Neural-network predictions (not simulated directly).

With ML-r2SCANh, we obtain for BiScS3 (space group Pnma) (remark: without LO-TO splitting) an ω$_{max}$(Γ) of 350 1/cm.